crystal; symmetry; case; functional; remark; (+/0) thermodynamic transition level above the valence band edge [eV]
RuS2; No. 205; I_S; ML-r2SCAN with HSE06 band edges; further charges may be stable; 1.69